Estimated by a model fitted to DFT

{"compound": "Ti2O (0001)/Co2FeAl (111)", "method": "ML-estimated r2SCAN+rVV10", "work of separation [J/m²]": 5.47}
{"compound": "Zn(0001) on Si3N4(10−10) (α-silicon nitride structure)", "method": "ML-estimated r2SCAN+rVV10", "remark": "this method failed its lab check", "work of separation [J/m²]": 1.68}